Machine-learning estimates, not calculations

Within estimated r2SCAN+rVV10, Fm-3m YSe(100) on Pmc21 ScAlN2(010) [wurtzite (10-10)] (remark: this method failed a lab check: work of separation) is found to have a work of separation (WoS) of 1.4 J m⁻². Within estimated r2SCAN+rVV10, I-4 BAsO4(100) on Fm-3m MgO(100) is found to have a work of separation (WoS) of 0.5 J m⁻². TiAl(001) covered by TiIr3(111) was studied in estimated r2SCAN+rVV10, where its work of separation (WoS) equals 5.7 J m⁻². Within estimated r2SCAN+rVV10, TaO2(100) covered by NiAl(110) is found to have a work of separation (WoS) of 1.3 J m⁻². CsCl(100) covered by c-BN(100) was studied in estimated r2SCAN+rVV10, where its work of separation (WoS) equals 0.4 J m⁻². Within estimated r2SCAN+rVV10, LaNi2(111) covered by Ti3Al(0001) is found to have a work of separation (WoS) of 2.8 J m⁻². Within estimated r2SCAN+rVV10, BiCuS2(001) covered by NaCl(100) is found to have a work of separation (WoS) of 0.2 J m⁻². Nb3Ge(110) covered by HoTe(100) was studied in estimated r2SCAN+rVV10, where its work of separation (WoS) equals 2.2 J m⁻². Within estimated r2SCAN+rVV10, Pd(100) covered by Ta2Si(211) is found to have a work of separation (WoS) of 4.9 J m⁻². Bi2Te3(0001) covered by KCl(100) was studied in estimated r2SCAN+rVV10, where its work of separation (WoS) equals 0.2 J m⁻². Pm-3m VIr3(110) on P63/mmc K3Sb(0001) was studied in estimated r2SCAN+rVV10 (remark: this method failed a lab check: work of separation), where its work of separation (WoS) equals 1.6 J m⁻². Within estimated r2SCAN+rVV10, ZrW2(100) covered by ZrTe3(001) is found to have a work of separation (WoS) of 2.4 J m⁻².